Estimated by a model fitted to DFT

Compound & Space group & System & Method & Result \\
\hline
4H-SiC & - & O_C-Li_i pair & estimated HSE06 & charge-conserving binding energy for O_C(+2) + Li_i(+1) → O_C–Li_i(+3) -0.86 eV \\
cubic BAs & F-43m & Cl_i defect with one Zr atom in place of a host B atom as its nearest neighbour & surrogate HSE06 & charge-neutral pair binding energy 1.72 eV \\
c-In2O3 & - & complex of a Sc_In substitution and a Ni_i interstitial & estimated HSE06 & reaction energy gain for Sc_In(0) + Ni_i(+1) → Sc_In–Ni_i(+1) 0.21 eV \\
monoclinic HfO2 & - & complex of a Na_Hf substitution and Ta at a Hf site & ML-predicted HSE06 & binding energy for all-neutral constituents 4.07 eV \\
silicon & - & first-neighbour pair formed by an interstitial Fe atom and an extra Na atom between lattice sites & ML-HSE06 & fixed-charge binding energy (q = +1) 0.15 eV \\
α-Al2O3 & - & complex of Sr on the Al sublattice and interstitial O at nearest-neighbour separation & ML-estimated HSE06 & charge-conserving binding energy for Sr_Al(-1) + O_i(0) → Sr_Al–O_i(-1) 0.75 eV \\
α-quartz SiO2 & - & B_Si-Y_Si complex & ML-predicted HSE06 & binding energy evaluated at mid-gap -0.5 eV \\
hafnon (HfSiO4) & - & F_O substitution next to zinc on the hafnium site & surrogate HSE06 & charge-conserving binding energy for F_O(-1) + Zn_Hf(-2) → F_O–Zn_Hf(-3) -0.21 eV \\
monoclinic ZrO2 & - & nearest-neighbor pair of substitutional Sb on the Zr sublattice and Ge at a Zr site & ML-predicted HSE06 & energy gain upon Ge_Zr(0) + Sb_Zr(-1) → Ge_Zr–Sb_Zr(-1) 0.35 eV \\
2H-WS2 & P63/mmc & Ni_i interstitial beside substitutional phosphorus on the tungsten sublattice & ML-HSE06 & complex binding energy with E_F at mid-gap 0.8 eV \\
c-BN & - & first-neighbour pair formed by the H_i defect and one Cl atom in an interstitial position & ML-predicted HSE06 & binding energy of the complex formed via Cl_i(+1) + H_i(+1) → Cl_i–H_i(+2) 0.11 eV \\
β-Ga2O3 & - & C on the Ga site next to a Zr_Ga substitution & ML-estimated HSE06 & binding energy, neutral complex from neutral partners 0.48 eV \\
diamond-cubic Ge & Fd-3m & F_i-Fe_i pair & surrogate HSE06 & neutral complex dissociation energy 1.06 eV \\
wurtzite GaN & - & Y on Ga's site next to interstitial O & ML-HSE06 & association energy for Y_Ga(0) + O_i(+1) → Y_Ga–O_i(+1) 0.53 eV \\
2H-MoS2 & P63/mmc & C on S's site next to Sr on Mo's site & surrogate HSE06 & binding energy (positive if they attract) (between neutral defects) 1.4 eV \\
C-type Sc2O3 & - & strontium in place of one scandium atom beside barium at a scandium site & surrogate HSE06 & binding energy for E_F pinned at the conduction band's bottom -0.1 eV \\
α-quartz GeO2 & P3121 & 1NN complex of Al on the Ge sublattice with substitutional Sc on the Ge site & ML-HSE06 & charge-conserving binding energy for Al_Ge(0) + Sc_Ge(+1) → Al_Ge–Sc_Ge(+1) 1.21 eV \\
bulk 2H-WSe2 & - & Zn_W-N_i complex & ML-HSE06 & binding energy (positive if they attract) (Fermi level at the conduction band's bottom) 0.83 eV \\
alpha-SnO & P4/nmm & first-neighbour pair formed by a single Cd atom replacing Sn and the Y-on-Sn substitution & ML-estimated HSE06 & fixed-charge binding energy (q = -1) 0.56 eV \\
zinc-blende GaSb & - & complex of Ga replacing a Sb atom and N on the Sb site & estimated HSE06 & binding energy, neutral complex from neutral partners 0.24 eV \\
zinc-blende GaP & - & Cl_P substitution next to a Te atom occupying a P site & estimated HSE06 & complex binding energy for total charge +2 -0.24 eV \\
rutile SnO2 & P42/mnm & Mn at a site normally held by Sn and Si occupying one Sn site on neighbouring sites & ML-predicted HSE06 & reaction energy gain for Mn_Sn(+2) + Si_Sn(+1) → Mn_Sn–Si_Sn(+3) 0.06 eV \\
Hf0.5Zr0.5O2 in hafnia's polar orthorhombic form, with Hf and Zr in alternate (001) planes & - & nearest-neighbour configuration of the B-on-Zr substitution and a single Si atom replacing Hf & ML-predicted HSE06 & pair binding energy (B_Zr(0) + Si_Hf(+1) → B_Zr–Si_Hf(+1)) 0.93 eV \\
C & Fd-3m & Al_C-Se_C pair & ML-estimated HSE06 & binding energy at E_F = the conduction band's bottom -0.03 eV \\